## tetragonal Ra2CaCu2HgO6 [P4/mmm], (101) surface plane
ML-r²SCAN results
ionization potential (IP): 3.5 eV

## SrZn7S4O20 [Cm], (001) surface
ML-r²SCAN results
ionization potential (IP): 6.8 eV

## cubic MgNO2 [Fd-3m], (100) surface plane
ML-r²SCAN results
ionization potential (IP): 5.3 eV

## Nd2TiCdO6 [P21/c], (111) surface
ML-r²SCAN results
remark: 4f levels left out
ionization potential (IP): 6.2 eV

## AgZnInS3 [C2221], (501) surface
ML-r²SCAN results
ionization potential (IP): 6.1 eV

## monoclinic K3GdGa2O6 [C2/m], (131) surface plane
ML-r²SCAN results
ionization potential (IP): 3.8 eV

## monoclinic ordered CsSe1.5S0.5 [P21/c], (001) surface plane
ML-r2SCAN+rVV10 results
ionization potential (IP): 4.1 eV

## C2H5N5 [P31], (10-10) surface
ML-r2SCAN+rVV10 results
ionization potential (IP): 6.3 eV

## SrIn2O4 [P-31m], (0001) surface
ML-r²SCAN results
ionization potential (IP): 4.5 eV

## monoclinic Be2PdCl6 [C2/m], (001) surface plane
ML-r2SCAN+rVV10 results
ionization potential (IP): 7.1 eV

## InVO4 [P21], (001) surface
ML-r²SCAN results
ionization potential (IP): 8.0 eV

## monoclinic CaAg2GeS4 [Cm], (11-2) surface plane
ML-r²SCAN results
ionization potential (IP): 5.5 eV